Calculated results with some random noise added

crystal  space group  system  functional  remark  result
zinc-blende InP  F-43m  Sn on In's site next to a vacancy of In  approximate DFT-HSE06  Sn_In–v_In can rearrange into a lower defect; v_In can rearrange into a lower defect  binding energy (positive if they attract) (Sn_In(+1) + v_In(-3) → Sn_In–v_In(-2)) 0.73 eV
wurtzite zinc(II) oxide  No. 186  indium–sodium defect pair (In_Zn–Na_Zn)  approximate DFT-HSE06  a level of Na_Zn may be missing  binding energy (positive if they attract) (between neutral defects) 2.52 eV